Values estimated by a neural network for real and hypothetical materials (not simulated directly)

ML-r2SCAN+rVV10, quasi-harmonic to first order gives AgY2SbTe2 (R-3m) a mean linear thermal expansion coefficient at 300 K from r2SCAN of 13.7 ×10⁻⁶ K⁻¹.

ML-r2SCAN, quasi-harmonic to first order predicts that Ta9Zn2Mo3C3N2 (P4/nmm) has a mean linear thermal expansion coefficient at 300 K from r2SCAN of 5.9 ×10⁻⁶ K⁻¹.

ML-r²SCAN predicts that NaTaN2 (P2/c) has a direction-averaged coefficient of linear thermal expansion (CLTE) at 300 K of 12.8 ×10⁻⁶ K⁻¹.

ML-r2SCAN, quasi-harmonic to first order gives ScZrPSe (R3m) a mean linear thermal expansion coefficient at 300 K from r2SCAN of 9.0 ×10⁻⁶ K⁻¹.

ML-r2SCAN, quasi-harmonic to first order gives Ni2Pt9RhW6 (Pmma) a mean linear thermal expansion coefficient at 300 K from r2SCAN of 7.3 ×10⁻⁶ K⁻¹.

ML-r²SCAN predicts that beta-Cs2I4O11 has a direction-averaged coefficient of linear thermal expansion (CLTE) at 300 K of 22.0 ×10⁻⁶ K⁻¹.

ML-r2SCAN, quasi-harmonic to first order gives ZrNp3Ga3PbO16 (Cc) a mean linear thermal expansion coefficient at 300 K from r2SCAN of 6.5 ×10⁻⁶ K⁻¹.

ML-r2SCAN, quasi-harmonic to first order gives Nb2Se3 (Cc) a mean linear thermal expansion coefficient at 300 K from r2SCAN of 9.4 ×10⁻⁶ K⁻¹.

ML-r2SCAN, quasi-harmonic to first order gives Ti3GaN (Pm-3m) a mean linear thermal expansion coefficient at 300 K from r2SCAN of 6.3 ×10⁻⁶ K⁻¹.

ML-r²SCAN predicts that Co2YGe (Fm-3m) has a direction-averaged coefficient of linear thermal expansion (CLTE) at 300 K of 14.8 ×10⁻⁶ K⁻¹.

ML-r²SCAN gives Mg31HgO32 (Pm-3m) a direction-averaged coefficient of linear thermal expansion (CLTE) at 300 K of 10.7 ×10⁻⁶ K⁻¹.

ML-r2SCAN, quasi-harmonic to first order predicts that Sr2Pd3O8 (C2/m) has a mean linear thermal expansion coefficient at 300 K from r2SCAN of 5.8 ×10⁻⁶ K⁻¹.

ML-r2SCAN, quasi-harmonic to first order predicts that AlV2CrO8 (Cmcm) has a mean linear thermal expansion coefficient at 300 K from r2SCAN of 4.9 ×10⁻⁶ K⁻¹.

ML-r2SCAN+rVV10, quasi-harmonic to first order gives PrSiBi (Cmcm) a mean linear thermal expansion coefficient at 300 K from r2SCAN of 11.8 ×10⁻⁶ K⁻¹.

ML-r²SCAN gives CaIn2SnN4 (Pmn21) a direction-averaged coefficient of linear thermal expansion (CLTE) at 300 K of 4.2 ×10⁻⁶ K⁻¹.

ML-r2SCAN, quasi-harmonic to first order gives SiGe2B (Pnma) a mean linear thermal expansion coefficient at 300 K from r2SCAN of 5.4 ×10⁻⁶ K⁻¹.